Surrogate-model predictions

| crystal | space group | system | method | remark | transition level above valence band (+1/0) [eV] |
|---|---|---|---|---|---|
| h-BN | P63/mmc | Ge on B's site next to interstitial Co | ML-predicted HSE06 | shallow levels aren't counted | 2.74 |